Surrogate-model predictions

| Compound | Space group | System | Method | Remark | Result |
|---|---|---|---|---|---|
| wurtzite AlN | P63mc | one Ag atom in place of a host Al atom directly beside Sb at a site normally held by Al | ML-estimated HSE06 | shallow levels aren't counted | transition level above valence band (+2/+1) 0.28 eV |
| zinc-blende GaAs | - | diffusing Pd interstitials [+1] | estimated r2SCAN | - | rate-limiting migration barrier 0.24 eV |
| silicon | - | interstitial Na next to interstitial Na | ML-HSE06 | shallow levels aren't counted | transition level above valence band (+2/0) 0.98 eV |
| Al2O3 | - | W atom at an interstitial site carrying total charge 0, θ-phase | ML-predicted HSE06 | - | activation energy for migration 0.84 eV |
| 4H-SiC | - | complex of germanium substituting for silicon and a magnesium atom occupying a carbon site | ML-predicted HSE06 | - | neutral binding energy 0.36 eV |
| ZnO | P63mc | Fe_Zn bound to a nearest-neighbour Zn vacancy, q = 0, wurtzite | surrogate r2SCAN | - | energy barrier for diffusion (excluding formation) 1.36 eV |
| TiC | Fm-3m | Ge_Ti–V_Ti complex, rock-salt | estimated r2SCAN | - | energy barrier for diffusion (excluding formation) 4.87 eV |
| monoclinic ZrO₂ | - | pair made of a hydrogen interstitial defect and a vanadium interstitial defect | estimated HSE06 hybrid DFT | shallow levels aren't counted | transition level above valence band (+4/+3) 2.2 eV |
| rutile SnO2 | - | 1NN complex of Br at a site normally held by O with Cd occupying one Sn site | estimated HSE06 | - | Fermi-level-dependent binding energy at the valence band's top 2.06 eV |
| alpha-quartz GeO2 | P3121 | K interstitial paired with interstitial Co at nearest-neighbour distance | ML-estimated HSE06 | - | binding energy with the Fermi level at the conduction band's bottom 0.75 eV |
| CdTe | F-43m | Nb migration by the interstitial mechanism, zinc-blende, charge +1 | ML-predicted r2SCAN | - | long-range migration barrier 0.9 eV |
| ZnSe | - | 0 state of Se-site S with an adjacent Se vacancy, zinc-blende | ML-r2SCAN | - | energy barrier for diffusion (excluding formation) 2.2 eV |
| Hf0.5Zr0.5O2 in hafnia's polar orthorhombic form, with Hf and Zr in alternate (001) planes | - | Y substituting for Hf next to substitutional Se on the O site | surrogate HSE06 | shallow levels aren't counted | transition level above valence band (+7/+5) 0.62 eV |
| zinc-blende GaSb | - | Ga on Sb's site next to interstitial F | ML-estimated HSE06 | - | charge-neutral pair binding energy 0.99 eV |
| HfSiO4 | I41/amd | complex of yttrium in place of one silicon atom and a nickel atom at an interstitial site | ML-estimated HSE06 | shallow levels aren't counted | transition level above valence band (+1/0) 3.04 eV |
| ferroelectric orthorhombic HfO2 | - | vacancy on the O site beside Lu at a Hf site | surrogate HSE06 | shallow levels aren't counted | +1/0 level below the conduction band minimum 2.14 eV |